Machine-learning estimates, not calculations

Formula & Symmetry & System & Functional & Result \\
\hline
monoclinic HfO2 & P21/c & Br on O's site next to Mo on Hf's site & ML-predicted DFT-HSE06 & E$_{b}$ for (Br$_\text{O}$–Mo$_\text{Hf}$)[1+] from Br$_\text{O}$[1+] + Mo$_\text{Hf}$[0] (positive if bound) 0.36 eV \\
4H-silicon carbide & #186 & pair made of Sc substituting for Si and Cl substituting for C & ML-predicted DFT-HSE06 & E$_{b}$ for (Cl$_\text{C}$–Sc$_\text{Si}$)[2-] from Cl$_\text{C}$[1-] + Sc$_\text{Si}$[1-] (positive if bound) 0.78 eV \\